Estimated by a model fitted to DFT

{"formula": "polar orthorhombic hafnia-structured HfO2(100)–Ca(111) interface", "xc": "ML-estimated r2SCAN+rVV10", "remark": "this method failed a lab check: a work of adhesion's change between two substrates", "work of interfacial separation per unit area [J/m^2]": 1.67}
{"formula": "rhombohedral CaMgC2O6(10-11) covered by fcc Pb(110)", "xc": "ML-estimated r2SCAN+rVV10", "remark": "this method failed a lab check: work of separation", "interface separation energy [J/m^2]": 0.34}